Rough figures, taken from calculations and perturbed at random.

The predicted transition level above valence band (+2/0) for Sr on Hf's site next to a vacancy of O in HfO2 (Pca21) (remark: the host may rearrange around Sr_Hf–v_O(+2)), using approximate DFT-r2SCAN, is 0.48 eV.
Next is O on P's site next to Se on P's site in zinc-blende InP (F-43m) (remark: the host may rearrange around O_P–Se_P(0)), where approximate DFT-HSE06 puts the binding energy (positive if they attract) (between neutral defects) at 0.40 eV.
[approximate r²SCAN+rVV10] The work of separation for a hexagonal Hf(0001)/rhombohedral LaAlO3(0001) stack (remark: this method failed a lab check: work of separation) is 2.54 J/m².
For reference, the approximate DFT-r2SCAN solute-vacancy binding energy (positive if they attract) for V_Al-mediated Cu_Al diffusion in fcc Al is 0.09 eV.
The value we adopt for the approximate DFT-r2SCAN energy relative to the main interface site (in place of Ge, in the interior of Ge) of Tl in place of Ge or Si at the interface of Ge on Si(111) (1.95×10¹⁴ per cm²) is 0.0 eV.
Based on approximate HSE06 with spin–orbit coupling, the electron barrier from the first layer into the second for a Hg0.1875Zn0.8125S0.25Se0.75/Ge heterostructure (substrate: Ge(110)) (remark: this method failed a lab check: barrier for electrons) is estimated at 0.35 eV.
Evaluating the transition level above valence band (+2/0) for the F_O–Si_Ga pair in β-Ga2O3 (remark: F_O–Si_Ga(0) has rearranged away from the named sites; at or just beyond a band edge in HSE06) with approximate PBE0 gives about 5.25 eV.
The approximate DFT-HSE06 prediction for the transition level below conduction band (-1/-3) of Ta on Hf's site next to a vacancy of Hf in HfZrO4 (Pc, an ordered alloy) is about 4.43 eV.
The migration barrier (along [0 0 1]) for Ar diffusing interstitially in rutile SnO2 (charge state 0), according to approximate DFT-HSE06, is about 0.51 eV.
